Rough figures, taken from calculations and perturbed at random

[approximate HSE] cubic Y2O3 (Ia-3), F on O's site next to Hf on Y's site: pairing energy (isolated defects minus complex) for F_O′ + Hf_Y^{•} -> (F_O-Hf_Y)^{×} = 0.42 eV
[approximate HSE] Si, vacancy-assisted diffusion of substitutional Te on Si sites, q = 0, unpaired electrons: 2 (remark: If the spin changes on the way, to 0 unpaired electrons, the barrier in r2SCAN could be as low as 1.95 eV; If the spin changes on the way, to 0 unpaired electrons, the barrier in HSE06 could be as low as 1.97 eV): three-dimensional migration energy = 2.01 eV